Machine-learning estimates, not calculations

1. P42/nmc ZrO2(100) on P4/nmm Ba2OTe(001): ML-estimated r²SCAN+rVV10 work of separation W_sep 0.49 J m⁻²